# A fitted model's guesses for materials that may not exist

ML-r²SCAN+U run on TiVTeO6 in P42nm finished: hole effective mass along the c axis = 15.4 m_0
ML-r²SCAN run on SrVGe in P-6m2, No. 187 finished: largest phonon frequency in the Brillouin zone = 266 1/cm
ML-r²SCAN+U run on Rb3Fe2F9 in P63/mmc finished: Pugh's ratio B/G = 1.89
ML-r²SCAN+rVV10 run on In₄SbTe₂ in I4₁/amd, No. 141 finished: volume = 31.6 Å3/atom